Estimated by a model fitted to DFT

{"compound": "TlBiS2 (01-12) [R-3m] on a Si (111) [Fd-3m] substrate", "method": "ML-predicted r2SCAN+rVV10", "W_sep [J/m^2]": 1.61}
{"compound": "Ir2Si (100) [Pnma] on a Sn (100) [I4_1/amd] substrate", "method": "ML-predicted r2SCAN+rVV10", "W_sep [J/m^2]": 3.31}
{"compound": "Ir(111) on VSi2(0001) (C40 structure)", "method": "ML-predicted r2SCAN+rVV10", "remark": "this method has passed no lab check, and failed one on pairs that react", "W_sep [J/m^2]": 5}
{"compound": "InI (001) [Cmcm] on a SnS2 (0001) [P-3m1] substrate", "method": "ML-predicted r2SCAN+rVV10", "W_sep [J/m^2]": 0.26}
{"compound": "Na (100) [Im-3m] on a CdS (100) [F-43m] substrate", "method": "ML-predicted r2SCAN+rVV10", "remark": "this method failed a lab check: work of separation", "W_sep [J/m^2]": 1.64}
{"compound": "CaAg (111) [Cmcm] on an As2SO6 (001) [P2_12_12] substrate", "method": "ML-predicted r2SCAN+rVV10", "remark": "this method failed a lab check: work of separation", "W_sep [J/m^2]": 1.04}
{"compound": "La2Zr2O7 (110) [Fd-3m] on a Ca2Nb2O7 (110) [Fd-3m] substrate", "method": "ML-predicted r2SCAN+rVV10", "W_sep [J/m^2]": 2.63}
{"compound": "Pm-3m Ni3Si(111) on R-3m RbSmS2(0001)", "method": "ML-predicted r2SCAN+rVV10", "remark": "this method failed a lab check: work of separation", "W_sep [J/m^2]": 0.4}
{"compound": "Nb3Al2C (110) [P4_132] on a Ti3Se4 (10-10) [P6_3/m] substrate", "method": "ML-predicted r2SCAN+rVV10", "W_sep [J/m^2]": 2.14}
{"compound": "La2O2Se (0001) [P-3m1] on a CsICl2 (11-20) [R-3m] substrate", "method": "ML-predicted r2SCAN+rVV10", "W_sep [J/m^2]": 0.34}
{"compound": "Al-terminated Ti3AlC2 (0001)–Ag (111) interface", "method": "ML-predicted r2SCAN+rVV10", "remark": "this method has passed no lab check, and failed one on pairs that react", "W_sep [J/m^2]": 2.43}
{"compound": "ThTe (110) [Pm-3m] on a CsPbF3 (110) [Pm-3m] substrate", "method": "ML-predicted r2SCAN+rVV10", "remark": "this method failed a lab check: work of separation", "W_sep [J/m^2]": 1.16}
{"compound": "polar orthorhombic hafnia-structured ZrO2 (210)–Pt (001) interface", "method": "ML-predicted r2SCAN+rVV10", "remark": "this method failed a lab check: a work of adhesion's change between two substrates", "W_sep [J/m^2]": 1.73}
{"compound": "polar orthorhombic hafnia-structured ZrO2 (210)–Re (0001) interface", "method": "ML-predicted r2SCAN+rVV10", "remark": "this method failed a lab check: a work of adhesion's change between two substrates", "W_sep [J/m^2]": 1.78}
{"compound": "TaS3 (10-2) [P2_1/m] on a SnO2 (110) [P4_2/mnm] substrate", "method": "ML-predicted r2SCAN+rVV10", "remark": "this method failed a lab check: work of separation", "W_sep [J/m^2]": 0.51}
{"compound": "CuZn(110) on LiF(001) (rock salt structure)", "method": "ML-predicted r2SCAN+rVV10", "remark": "this method failed a lab check: a work of adhesion's change between two substrates", "W_sep [J/m^2]": 0.34}
{"compound": "ThCu2P2 (0001) [P-3m1] on a Li3As (0001) [P6_3/mmc] substrate", "method": "ML-predicted r2SCAN+rVV10", "W_sep [J/m^2]": 0.99}
{"compound": "P63/mmc AuSn(0001) on P63/mmc TaS2(0001)", "method": "ML-predicted r2SCAN+rVV10", "W_sep [J/m^2]": 0.93}
{"compound": "Nb4O5 (101) [P4_2/nmc] on an Ag (100) [Fm-3m] substrate", "method": "ML-predicted r2SCAN+rVV10", "W_sep [J/m^2]": 1.37}
{"compound": "P63/mmc Tm(10-11) on P63/mmc K3Bi(10-10)", "method": "ML-predicted r2SCAN+rVV10", "remark": "this method failed a lab check: work of separation", "W_sep [J/m^2]": 0.79}
{"compound": "Ni3P (100) [I-4] on a Mo2GaC (10-10) [P6_3/mmc] substrate", "method": "ML-predicted r2SCAN+rVV10", "W_sep [J/m^2]": 2.55}
{"compound": "Cmc21 SrBi2Ta2O9(100) on R-3m CaCN2(01-12)", "method": "ML-predicted r2SCAN+rVV10", "W_sep [J/m^2]": 0.98}
{"compound": "Bi2Ir2O7 (111) [Fd-3m] on a CsICl2 (01-12) [R-3m] substrate", "method": "ML-predicted r2SCAN+rVV10", "remark": "this method failed a lab check: work of separation", "W_sep [J/m^2]": 0.98}
{"compound": "Mo (111) [Im-3m] on an AlB2 (0001) [P6/mmm] substrate", "method": "ML-predicted r2SCAN+rVV10", "W_sep [J/m^2]": 4.25}